According to ML-r2SCAN, an isolated Co solute atom in hexagonal Hf (P63/mmc) has an impurity solution energy relative to its pure element of 1.07 eV.
According to ML-r2SCAN+rVV10, rhombohedral SnTl9U3Sc9Ba2S28 (R-3m) (calculated at 300 K) has a phonon thermal conductivity of the isotopically pure crystal of 0.82 W/m·K.